Estimates, from a fitted model

For each compound: ML-estimated bandgap [electron-volts]; ML-estimated room-temperature thermal conductivity [W/(m K)]; ML-estimated melting point [K]; ML-estimated enthalpy of formation from the elements [eV per atom]
Ru$_{0.45}$Ti$_{0.55}$O$_{2}$: 0.8 6.9 1707 -2.3
ZnGe(BO3)2: 5.8 7.3 1342 -2.3
N3 Ti1 V1: 1.0 8.8 1762 -1.1
In$_{1.9}$Sn$_{0.1}$O$_{3.01}$: 3.7 6.9 1965 -1.9
Yb$_{0.995}$Ce$_{0.005}$PO$_{4}$: 4.4 5.4 1983 -3.3
Zn$_{0.98}$Mg$_{0.02}$Te: 2.3 8.5 1475 -0.61
Na$_{6}$Zn$_{0.8}$Cd$_{0.2}$Se$_{4}$: 2.8 1.63 1162 -1.2
B7H4O14Rb3: 6.6 1.76 812 -2.3